orthorhombic Fe1 O16 Sn3 Ti4 (Pmm2) / ML-r2SCAN+U shifted to the HSE06 gap / theoretical maximum power conversion efficiency of a 0.5 μm thick solar cell from direct absorption 20.9 %
monoclinic Br2 Cl17 Cu2 Na1 Tc1 (C2/c) / ML-r2SCAN+rVV10 shifted to the HSE06 gap / theoretical maximum power conversion efficiency of a 0.5 μm thick solar cell from direct absorption 19.1 %
rhombohedral Ag1 As1 O3 (R-3) / ML-r2SCAN shifted to the HSE06 gap / theoretical maximum power conversion efficiency of a 0.5 μm thick solar cell from direct absorption 6.4 %
monoclinic Al1 Cl5 Tl1 (C2/c) / ML-r2SCAN+rVV10 shifted to the HSE06 gap / theoretical maximum power conversion efficiency of a 0.5 μm thick solar cell from direct absorption 6.7 %